Machine-learning estimates, not calculations

α-Al$_{2}$O$_{3}$, complex of Si substituting for Al and interstitial Cr by ML-HSE06 (remark: shallow levels aren't counted) -> (3-/2-) level's depth below the conduction band minimum 0.35 eV
C54 Si$_{2}$Ti (Fddd), migration of the O interstitial by ML-predicted r2SCAN -> migration barrier 1.05 eV
4H-CSi, complex of I substituting for C and Zn substituting for Si by surrogate HSE06 (remark: shallow levels aren't counted) -> (0/+) level relative to the valence band maximum 2.48 eV
wurtzite AlN (P63mc), Br on N's site next to interstitial H by ML-estimated HSE06 -> complex binding energy for Br$_\text{N}$ (q = 0) + H$_\text{i}$ (q = -1) → (Br$_\text{N}$–H$_\text{i}$) (q = -1) (isolated defects minus complex) 0.41 eV
monoclinic O$_{2}$Zr (P2$_{1}$/c), complex of Al substituting for Zr and P substituting for Zr by ML-HSE06 (remark: shallow levels aren't counted) -> (2-/0) level relative to the valence band maximum 4.33 eV
beta-Ga$_{2}$O$_{3}$, complex of N substituting for O and interstitial N by estimated HSE06 -> complex binding energy for N$_\text{O}$ (q = +2) + N$_\text{i}$ (q = +2) → (N$_\text{O}$–N$_\text{i}$) (q = +4) (isolated defects minus complex) 0.22 eV
wurtzite OZn, complex of Al substituting for Zn and interstitial C by surrogate HSE06 (remark: shallow levels aren't counted) -> (2+/3+) level relative to the valence band maximum 0.52 eV
zincblende GaSb (F$\bar{4}$3m), complex of Te substituting for Sb and interstitial H by ML-HSE06 (remark: shallow levels aren't counted) -> (0/2+) level relative to the valence band maximum 0.05 eV
2H-S$_{2}$W, complex of Hf substituting for W and Se substituting for S by ML-estimated HSE06 -> complex binding energy for Hf$_\text{W}$ (q = -2) + Se$_\text{S}$ (q = 0) → (Hf$_\text{W}$–Se$_\text{S}$) (q = -2) (isolated defects minus complex) -0.03 eV
wurtzite GaN (P63mc), Sc on Ga's site next to interstitial Cl by estimated HSE06 (remark: shallow levels aren't counted) -> (0/+) level's depth below the conduction band minimum 0.91 eV
monoclinic HfO$_{2}$, complex of Al substituting for Hf and Se substituting for O by ML-HSE06 -> complex binding energy for Al$_\text{Hf}$ (q = -1) + Se$_\text{O}$ (q = 0) → (Al$_\text{Hf}$–Se$_\text{O}$) (q = -1) (isolated defects minus complex) 1.36 eV
zircon-type O$_{4}$SiZr, complex of Mn substituting for Zr and a Si monovacancy by estimated HSE06 -> complex binding energy for Mn$_\text{Zr}$ (q = -1) + V$_\text{Si}$ (q = -1) → (Mn$_\text{Zr}$–V$_\text{Si}$) (q = -2) (isolated defects minus complex) 0.62 eV
diamond-cubic Ge (Fd-3m), Cu on Ge's site next to a vacancy of Ge by ML-predicted HSE06 -> complex binding energy for Cu$_\text{Ge}$ (q = -1) + V$_\text{Ge}$ (q = 0) → (Cu$_\text{Ge}$–V$_\text{Ge}$) (q = -1) (isolated defects minus complex) 1.48 eV
GaInO$_{4}$Zn (P2/m), complex of W substituting for In and interstitial F, compositionally ordered alloy by ML-predicted HSE06 -> complex binding energy for W$_\text{In}$ (q = +3) + F$_\text{i}$ (q = -1) → (W$_\text{In}$–F$_\text{i}$) (q = +2) (isolated defects minus complex) 1.3 eV
alpha-quartz O$_{2}$Si (P3$_{2}$21), complex of Cd substituting for Si and Zr substituting for Si by ML-HSE06 -> complex binding energy for Cd$_\text{Si}$ (q = -2) + Zr$_\text{Si}$ (q = 0) → (Cd$_\text{Si}$–Zr$_\text{Si}$) (q = -2) (isolated defects minus complex) -0.03 eV
2H-MoS$_{2}$ (P6$_{3}$/mmc), complex of Be substituting for Mo and Y substituting for Mo by ML-predicted HSE06 (remark: shallow levels aren't counted) -> (2-/-) level relative to the valence band maximum 0.65 eV
wurtzite BeO (P6$_{3}$mc), migration of the Ti interstitial, +2 charge state by ML-predicted r2SCAN -> migration barrier 1.25 eV
rutile GeO2 (P42/mnm), Lu on Ge's site next to Zr on Ge's site by ML-HSE06 -> complex binding energy for Lu$_\text{Ge}$ (q = -1) + Zr$_\text{Ge}$ (q = 0) → (Lu$_\text{Ge}$–Zr$_\text{Ge}$) (q = -1) (isolated defects minus complex) 0.07 eV
h-BN (P63/mmc), Cd on B's site next to interstitial Mn by estimated HSE06 -> complex binding energy for neutral defects (isolated defects minus complex) 4.38 eV
diamond cubic Si, complex of a Pd substitutional and a Sn substitutional by surrogate HSE06 -> complex binding energy for Pd$_\text{Si}$ (q = +2) + Sn$_\text{Si}$ (q = 0) → (Pd$_\text{Si}$–Sn$_\text{Si}$) (q = +2) (isolated defects minus complex) 0.24 eV
HfSiO4 (I41/amd), Mo on Si's site next to a vacancy of O by ML-estimated HSE06 -> complex binding energy for Fermi energy at the valence band edge (isolated defects minus complex) -1.16 eV
ordered Hf$_{0.5}$Zr$_{0.5}$O$_{2}$ (Pc), complex of Ti substituting for Zr and interstitial H, compositionally ordered alloy by ML-estimated HSE06 -> complex binding energy for Ti$_\text{Zr}$ (q = -1) + H$_\text{i}$ (q = -1) → (Ti$_\text{Zr}$–H$_\text{i}$) (q = -2) (isolated defects minus complex) 0.03 eV
hexagonal La$_{2}$O$_{3}$ (P$\bar{3}$m1), migration of the Ag$_\text{La}$–V$_\text{La}$ pair, -4 charge state by estimated r2SCAN -> migration barrier 1.62 eV
C (Fd-3m), F migration by the vacancy mechanism, diamond-cubic, on C's site, paired with a vacancy of C, charge -1 by ML-r2SCAN -> migration barrier 5.09 eV